Estimates from a network trained on simulations for known or invented materials (not first-principles results)

According to ML-r2SCAN+rVV10, C10H12O14Ac2 (space group P-1) (remark: without LO-TO splitting) has a highest optical phonon frequency at Γ of 3560 1/cm.
At the ML-r2SCAN+rVV10 level, Na3AsS4 (space group I-43m) (remark: without LO-TO splitting) shows a highest optical phonon frequency at Γ of 409 1/cm.
According to ML-DFT-r2SCAN, ZrTi19As4O50 (space group R-3) (remark: without LO-TO splitting) has a highest optical phonon frequency at Γ of 866 1/cm.
At the ML-DFT-r2SCAN level, Co3O4 (space group I4_1/amd) (remark: without LO-TO splitting) shows a highest optical phonon frequency at Γ of 686 1/cm.
At the ML-DFT-r2SCAN level, ZrNi6Ge6 (space group P6/mmm) (remark: without LO-TO splitting) shows a highest optical phonon frequency at Γ of 315 1/cm.
At the ML-DFT-r2SCAN level, Li2Co(CO3)2 (space group Fdd2) (remark: without LO-TO splitting) shows a highest optical phonon frequency at Γ of 1523 1/cm.
At the ML-DFT-r2SCAN level, Ca15Mn9GeN18 (space group P63mc) (remark: without LO-TO splitting) shows a highest optical phonon frequency at Γ of 724 1/cm.
At the ML-r2SCAN+U level, ZnW2O6 (space group P-31m) (remark: without LO-TO splitting) shows a highest optical phonon frequency at Γ of 787 1/cm.
According to ML-r2SCAN+U+rVV10, Ca10V7BrO27 (space group R3) (remark: without LO-TO splitting) has a highest optical phonon frequency at Γ of 934 1/cm.
At the ML-DFT-r2SCAN level, anti-ThCr2Si2-type Gd2BiO2 (remark: without LO-TO splitting) shows a highest optical phonon frequency at Γ of 499 1/cm.
According to ML-DFT-r2SCAN, NbCuCr (space group Pnma) (remark: without LO-TO splitting) has a highest optical phonon frequency at Γ of 315 1/cm.
At the ML-r2SCAN+rVV10 level, PtSbSe2Br (space group Pnma) (remark: without LO-TO splitting) shows a highest optical phonon frequency at Γ of 253 1/cm.
According to ML-r2SCAN+rVV10, RbBa4Sb3Se (space group P-1) (remark: without LO-TO splitting) has a highest optical phonon frequency at Γ of 167 1/cm.
At the ML-DFT-r2SCAN level, Y2In3P17 (space group I4_1/a) (remark: without LO-TO splitting) shows a highest optical phonon frequency at Γ of 477 1/cm.
According to ML-DFT-r2SCAN, Mg4Sc2Hg3Se10 (space group Cmm2) (remark: without LO-TO splitting) has a highest optical phonon frequency at Γ of 321 1/cm.
At the ML-r2SCAN+rVV10 level, MgAl2Te2Se2 (space group P1) (remark: without LO-TO splitting) shows a highest optical phonon frequency at Γ of 368 1/cm.
At the ML-r2SCANh level, Al2GeSe (space group P31m) (remark: without LO-TO splitting) shows a highest optical phonon frequency at Γ of 403 1/cm.
At the ML-r2SCAN+rVV10 level, Li2MgTeS (space group P3m1) (remark: without LO-TO splitting) shows a highest optical phonon frequency at Γ of 390 1/cm.
According to ML-DFT-HSE06, HfSn2O6 (space group Pnma) (remark: without LO-TO splitting) has a highest optical phonon frequency at Γ of 783 1/cm.
According to ML-r2SCAN+rVV10, BeHg2Se3 (space group Imm2) (remark: without LO-TO splitting) has a highest optical phonon frequency at Γ of 481 1/cm.
According to ML-r2SCAN+rVV10, Mg2TeSe (space group I-42d) (remark: without LO-TO splitting) has a highest optical phonon frequency at Γ of 296 1/cm.
According to ML-DFT-r2SCAN, Ba3Sr5La2C9N6 (space group P2_1/m) (remark: without LO-TO splitting) has a highest optical phonon frequency at Γ of 1902 1/cm.
At the ML-DFT-r2SCAN level, Na6MgZn2Cl12 (space group Pnma) (remark: without LO-TO splitting) shows a highest optical phonon frequency at Γ of 341 1/cm.
At the ML-r2SCAN+rVV10 level, Cu2Ni(NH3)2(CN)6 (space group P-3m1) (remark: without LO-TO splitting) shows a highest optical phonon frequency at Γ of 3436 1/cm.
At the ML-DFT-r2SCAN level, Al8Si3GeO20 (space group Pmc21) (remark: without LO-TO splitting) shows a highest optical phonon frequency at Γ of 1164 1/cm.
According to ML-r2SCAN+rVV10, Ba3In2Ga4Te12 (space group P4/mmm) (remark: without LO-TO splitting) has a highest optical phonon frequency at Γ of 237 1/cm.
According to ML-DFT-r2SCAN, Mg2SeS (space group R3m) (remark: without LO-TO splitting) has a highest optical phonon frequency at Γ of 344 1/cm.
According to ML-DFT-r2SCAN, Pt5HfB (space group P4/mmm) (remark: without LO-TO splitting) has a highest optical phonon frequency at Γ of 471 1/cm.
According to ML-HSEsol, Zn3Te2S (space group P2_1) (remark: without LO-TO splitting) has a highest optical phonon frequency at Γ of 304 1/cm.
According to ML-DFT-r2SCAN, Ba8Pt3S5 (space group P4/mmm) (remark: without LO-TO splitting) has a highest optical phonon frequency at Γ of 208 1/cm.
At the ML-DFT-r2SCAN level, NaGd3SiS7 (space group P63) (remark: without LO-TO splitting) shows a highest optical phonon frequency at Γ of 549 1/cm.
According to ML-r2SCAN+rVV10, Ca2AgBiSe4 (space group C2) (remark: without LO-TO splitting) has a highest optical phonon frequency at Γ of 205 1/cm.